Estimates for ideal, clean interfaces

- tetragonal BaMoO4 (112) on kesterite Cu2ZnSnS4 (001): estimated r²SCAN+rVV10 work of separation 0.74 J/m²
- cubic VH2 (111) on cubic CsF (100): estimated r²SCAN+rVV10 (remark: this method failed a lab check: work of separation) work of separation 0.32 J/m²
- hexagonal TaS2 (0001) on orthorhombic InVO4 (010): estimated r²SCAN+rVV10 (remark: this method failed a lab check: work of separation) work of separation 0.28 J/m²
- fcc Ac (111) on rutile IrO2 (110): estimated r²SCAN+rVV10 work of separation 4.58 J/m²
- Rh (111) on top of W2B (101): estimated r²SCAN+rVV10 (remark: this method has passed no lab check, and failed one on pairs that react) work of separation 5.51 J/m²
- Pd (111) on top of LaGaO3 (010): estimated r²SCAN+rVV10 (remark: this method failed a lab check: a work of adhesion's change between two substrates) work of separation 1.95 J/m²
- hexagonal Ho (0001) on cubic InSb (111)A: estimated r²SCAN+rVV10 (remark: this method failed a lab check: work of separation) work of separation 2.2 J/m²
- hexagonal Ti5Si3 (10-11) on orthorhombic LaGaO3 (001): estimated r²SCAN+rVV10 (remark: this method failed a lab check: work of separation) work of separation 2.3 J/m²